Estimated by a model fitted to DFT

At the ML-predicted r2SCAN+rVV10 level, zirconium ditelluride (0001) on zinc tin phosphide (110) (remark: this method failed a lab check: work of separation) shows an interface separation energy of 0.25 J/m2.